Hf2InSnTe12Mo2 (space group I4mm)
functional: ML-r²SCAN+rVV10
formation enthalpy: -0.43 eV per atom

orthorhombic V2O3Cl3 (space group Ibam)
functional: ML-HSEsol
formation enthalpy: -1.94 eV per atom